Estimated by a model fitted to DFT

[estimated HSE06] α-quartz SiO2, Li_i interstitial next to interstitial N: complex binding energy with E_F at mid-gap = 1.89 eV
[ML-r2SCAN] LiTaO3 (space group R3c), S interstitial in charge state +2, rhombohedral: migration enthalpy = 1.13 eV
[ML-estimated HSE06] hexagonal La2O3 (space group P-3m1), Zn_La-Cr_i complex: complex binding energy for total charge +5 = 1.59 eV
[ML-estimated HSE06] ZrSiO4 (space group I41/amd), Bi_i^+1, zircon-type: migration barrier = 0.37 eV
[ML-estimated HSE06] α-quartz GeO2 (space group P3121), complex of a F_O substitution and interstitial iron: binding energy for F_O(+1) + Fe_i(+2) → F_O–Fe_i(+3) = -1.23 eV
[ML-predicted HSE06] zinc-blende AlAs, complex of Sb substituting for Al and substitutional Sr on the Al sublattice (remark: shallow levels aren't counted): thermodynamic charge transition level (0/-1) from the valence band = 1.61 eV
[estimated HSE06] wurtzite AlN, Fe_Al-Li_i pair: neutral complex dissociation energy = 3.28 eV
[estimated HSE06] zinc-blende GaAs, S on As's site next to interstitial Mn (remark: shallow levels aren't counted): E(+2/+1) − E_VBM = 0.48 eV
[surrogate HSE06] monoclinic ZrO2, complex of a K interstitial and an O interstitial: E_B (neutral) = 2.79 eV
[surrogate HSE06] polar orthorhombic HfO2, Lu_Hf-Y_Hf pair: complex binding energy for total charge +2 = 0.7 eV
[ML-estimated r2SCAN] BeO (space group P63mc), vacancy-mediated Hf diffusion, wurtzite, on Be's site, paired with a vacancy of Be, charge 0: diffusion barrier = 2.55 eV
[ML-HSE06] theta-Al2O3, single Al atom replacing O and an interstitial Na atom on neighbouring sites (remark: shallow levels aren't counted): ε(0/-2) above the valence band maximum = 6.38 eV